{"compound": "a-SiO2/a-HfO2 interface with Ge–Ga oxide interlayer (cation ratio 75:25)", "method": "ML-r2SCAN", "remark": "a learned potential made the glass; this method failed a lab check; the HfO2 is largely crystalline", "Vt shift [V]": -0.01}
{"compound": "a-SiO2/a-HfO2 interface with Ga–Ge oxide interlayer (cation ratio 50:50)", "method": "ML-r2SCAN", "remark": "a learned potential made the glass; this method failed a lab check; the HfO2 is largely crystalline", "Vt shift [V]": 0.07}
{"compound": "a-SiO2/a-HfO2 interface with TbO_x interlayer", "method": "ML-r2SCAN", "remark": "a learned potential made the glass; this method failed a lab check; the HfO2 is largely crystalline", "Vt shift [V]": -0.41}
{"compound": "a-SiO2/a-HfO2 interface with Gd–Pb oxide interlayer (cation ratio 50:50)", "method": "ML-r2SCAN", "remark": "a learned potential made the glass; this method failed a lab check; the HfO2 is largely crystalline", "Vt shift [V]": -0.71}
{"compound": "a-SiO2/a-HfO2 interface with Ho–Ba oxide interlayer (cation ratio 75:25)", "method": "ML-r2SCAN", "remark": "a learned potential made the glass; this method failed a lab check; the HfO2 is largely crystalline", "Vt shift [V]": -0.66}
{"compound": "amorphous SiO2/HfO2 with an oxide layer of 50% Ac and 50% Ge", "method": "ML-r2SCAN", "remark": "a learned potential made the glass; this method failed a lab check; the HfO2 is largely crystalline", "Vt shift [V]": -0.41}
{"compound": "a-SiO2/a-HfO2 interface with Cs–Nb oxide interlayer (cation ratio 75:25)", "method": "ML-r2SCAN", "remark": "a learned potential made the glass; this method failed a lab check; the HfO2 is largely crystalline", "Vt shift [V]": -1.73}
{"compound": "amorphous SiO2/HfO2 with an oxide layer of 75% Mo and 25% Ca", "method": "ML-r2SCAN", "remark": "a learned potential made the glass; this method failed a lab check; the HfO2 is largely crystalline", "Vt shift [V]": -0.42}
{"compound": "a-SiO2/a-HfO2 interface with La–Be oxide interlayer (cation ratio 75:25)", "method": "ML-r2SCAN", "remark": "a learned potential made the glass; this method failed a lab check; the HfO2 is largely crystalline", "Vt shift [V]": -0.51}
{"compound": "amorphous SiO2/HfO2 with an oxide layer of 75% Pb and 25% C", "method": "ML-r2SCAN", "remark": "a learned potential made the glass; this method failed a lab check; the HfO2 is largely crystalline", "Vt shift [V]": -0.89}
{"compound": "a-SiO2/a-HfO2 interface with Ba–Mo oxide interlayer (cation ratio 50:50)", "method": "ML-r2SCAN", "remark": "a learned potential made the glass; this method failed a lab check; the HfO2 is largely crystalline", "Vt shift [V]": -0.85}
{"compound": "a-SiO2/a-HfO2 interface with Yb–Be oxide interlayer (cation ratio 75:25)", "method": "ML-r2SCAN", "remark": "a learned potential made the glass; this method failed a lab check; the HfO2 is largely crystalline", "Vt shift [V]": -0.23}
{"compound": "a-SiO2/a-HfO2 interface with Ac–Ba oxide interlayer (cation ratio 75:25)", "method": "ML-r2SCAN", "remark": "a learned potential made the glass; this method failed a lab check; the HfO2 is largely crystalline", "Vt shift [V]": -0.83}
{"compound": "a-SiO2/a-HfO2 interface with Dy–Po oxide interlayer (cation ratio 50:50)", "method": "ML-r2SCAN", "remark": "a learned potential made the glass; this method failed a lab check; the HfO2 is largely crystalline", "Vt shift [V]": -0.72}
{"compound": "a-SiO2/a-HfO2 interface with Li–Ti oxide interlayer (cation ratio 50:50)", "method": "ML-r2SCAN", "remark": "a learned potential made the glass; this method failed a lab check; the HfO2 is largely crystalline", "Vt shift [V]": -0.63}
{"compound": "a-SiO2/a-HfO2 interface with Lu–P oxide interlayer (cation ratio 75:25)", "method": "ML-r2SCAN", "remark": "a learned potential made the glass; this method failed a lab check; the HfO2 is largely crystalline", "Vt shift [V]": -0.25}